Ce (001) deposited on scheelite-structured CaWO4 (112) by ML-r2SCAN+rVV10 with HSE06 band edges -> electron barrier height 0.80 eV
MnCo6In5 in Cmmm by ML-r²SCAN -> plasma energy ħω_p 2.84 eV
Na3Ac2GaGe2Se10 in C2/m by ML-r2SCAN+rVV10 -> predicted VBM–CBM gap 1.88 eV
CsRbCuF4 in Cmcm, (010) facet by ML-r²SCAN -> E_surf 0.16 J/m2